## Rb₃Co₂IrSe₆ [C2/m, no. 12]
ML-r2SCAN shifted to the HSE06 gap results
refractive index at long wavelengths: 3.05